Estimated by a model fitted to DFT

When Zrᵢ migration in hexagonal La₂O₃ (charge state +2) is calculated with ML-predicted r2SCAN meta-GGA, the migration barrier is 1.68 eV.